Approximate values from a learned model (not calculations)

compound & symmetry & system & functional & remark & result \\
\hline
MgSeO3 & C2/c, #15 & V_O center & ML-r²SCAN with HSE06 band edges & further charges may be stable & (1+/0) donor level above the valence band 2.01 eV \\
Sc(0001) on HfSi2(101) (C49 structure) & - & - & ML-r²SCAN+rVV10 & this method failed a lab check & work of separation 3.56 J m-2 \\
Re4HfY & P63mc, #186 & (0001)-oriented surface & ML-r2SCAN meta-GGA & - & work function Φ 2.74 eV \\
AlFePbO4 & P4122, #91 & (001)-oriented surface & ML-r2SCAN meta-GGA & - & valence band maximum below the vacuum level 4.80 eV \\